Estimated by a model fitted to DFT

Formula, Case, Functional, Migration enthalpy [eV]
4H-SiC, vacancy-assisted Sc on Si sites (with V_Si) in the -3 charge state, ML-estimated r2SCAN, 3.62